Machine-learning estimates, not calculations

{"compound": "zinc-blende InP", "system": "extra C atom between lattice sites with interstitial C as its nearest neighbour", "method": "ML-predicted HSE06", "remark": "shallow levels aren't counted", "+2/+1 ionization level above the VBM [eV]": 0.25}
{"compound": "alpha-quartz SiO2", "space_group": "P3221", "system": "nearest-neighbor pair of Nb replacing a Si atom and Lu in place of one Si atom", "method": "ML-HSE06", "remark": "shallow levels aren't counted", "thermodynamic charge transition level (0/-1) from the valence band [eV]": 5.52}
{"compound": "w-AlN", "system": "1NN complex of Li occupying one Al site with the Cl_i defect", "method": "ML-predicted HSE06", "remark": "shallow levels aren't counted", "+2/+1 level, VBM-referenced [eV]": 0.11}
{"compound": "germanium", "system": "F on Ge's site next to Te on Ge's site", "method": "surrogate HSE06", "remark": "shallow levels aren't counted", "location of ε(+1/0) above the valence band edge [eV]": 0.65}
{"compound": "HfZrO4", "space_group": "Pc", "system": "single F atom replacing O directly beside Ge on the Zr sublattice, an ordered alloy", "method": "estimated HSE06", "remark": "shallow levels aren't counted", "+1/-1 ionization level above the VBM [eV]": 3.96}
{"compound": "zinc-blende GaAs", "system": "Mo_Ga substitution next to a N interstitial", "method": "ML-estimated HSE06", "remark": "shallow levels aren't counted", "0/-1 ionization level above the VBM [eV]": 1.16}
{"compound": "4H-SiC", "system": "Ga on Si's site next to Mg on C's site", "method": "estimated HSE06", "remark": "shallow levels aren't counted", "ε(+2/+1) − E_V [eV]": 0.45}
{"compound": "α-Al2O3", "system": "Mo on the Al sublattice and P at a site normally held by Al side by side", "method": "ML-predicted HSE06", "remark": "shallow levels aren't counted", "transition level above valence band (0/-2) [eV]": 5.89}